At the ML-r2SCAN level, Rh3PdMo12V4 (Cmcm) shows a stiffness matrix element C44 of 95.9 GPa. At the ML-r2SCAN level, AsPd2Ga (P6_3/mmc) shows a largest intraband plasma frequency of 5.88 eV.